README: all listed values are machine-learned estimates of what the stated method would give and should not be cited as calculations or measurements. Some random noise has been added.

Based on ML-estimated hybrid DFT (HSE06), the binding energy for neutral pair from neutral constituents (energy cost of separating the pair) for a vacancy on the Sr sublattice next to a Ta-for-Sr substitution in tetragonal strontium titanate (I4/mcm, #140) is estimated at 4.3 eV.
ML-estimated hybrid DFT (HSE06) | the Sb-B pair (Sb_Te–B_i) in cubic zinc telluride | binding energy (positive if they attract) (between neutral defects) | 2.5 eV
Checked the ML-estimated hybrid DFT (HSE06) E_bind (isolated defects minus complex) for neutral pair from neutral constituents for the complex formed by a substitutional iron impurity at the boron site and a nitrogen self-interstitial in h-boron nitride (P63/mmc, #194) and got 1.84 eV.
ML-estimated hybrid DFT (HSE06) E_b for neutral pair from neutral constituents (positive means attraction) for the vacancy-hydrogen pair (VZn–HS) in zinc-blende ZnS: 2.6 eV.
Next is substitutional silicon on the Te site with arsenic on the Te sublattice as its nearest neighbour in 1L MoTe2, where ML-estimated hybrid DFT (HSE06) puts the pairing energy (isolated neutral defects minus neutral pair, positive if bound) at 1.08 eV.
The ML-estimated hybrid DFT (HSE06) functional places the binding energy of the complex (positive if bound) for neutral defects for the complex formed by Ti-site Pd and O-site S in tetragonal strontium titanium oxide at 1.5 eV.
The E_bind (neutral pair from neutral constituents, positive = bound) for a pair made of an O interstitial and substitutional Ni on the B site in zincblende BAs, according to ML-estimated hybrid DFT (HSE06), is 0.41 eV.
Checked the ML-estimated hybrid DFT (HSE06) binding energy (positive if they attract) (between neutral defects) for Ge on Al's site next to Sb on O's site in α-Al2O3 (R-3c) and got about 4.17 eV.
Applied to a single indium atom replacing W and the O_S substitutional defect in adjacent positions in the 1L WS2 lattice, ML-estimated hybrid DFT (HSE06) gives the defect binding energy (pair and separate parts all uncharged, positive means bound) as 0.52 eV.
For a system consisting of a vacancy of La next to Ni on La's site in hexagonal La2O3 (P-3m1), the ML-estimated hybrid DFT (HSE06) pair binding energy (positive if bound) for neutral defects is -0.50 eV.
Method: ML-estimated hybrid DFT (HSE06); property: binding energy (energy released when two neutral defects form a neutral pair); structure: one sodium atom in place of a host W atom and a single fluorine adatom in adjacent positions in the 1L WSe2 lattice; value: 1.7 eV.
Here the Eb (positive means attraction) for neutral defects for the P-Ag pair (P_C–Ag_i) in 3C-silicon carbide is given by ML-estimated hybrid DFT (HSE06) as about 1.17 eV.
Note on the strontium-on-Te substitution in the first coordination shell of an added manganese atom on top of the layer in 1L MoTe2: binding energy (cost of moving the two defects far apart, all species neutral) with ML-estimated hybrid DFT (HSE06) is 1.30 eV.
In the ML-estimated hybrid DFT (HSE06) description of interstitial Au next to interstitial Pt in β-Ga2O3 (C2/m), the E_bind for neutral defects (isolated defects minus complex) is 2.5 eV.
Q: What is the ML-estimated hybrid DFT (HSE06) pairing energy (positive = bound) for neutral pair from neutral constituents for P on Ti's site next to interstitial B in rutile TiO2 (P42/mnm)? A: 0.8 eV.
In the ML-estimated hybrid DFT (HSE06) description of a vanadium interstitial next to a nickel-on-molybdenum substitution in molybdenite (MoS2) (P63/mmc), the binding energy of the complex (neutral pair from neutral constituents, isolated defects minus complex) is about 4.5 eV.
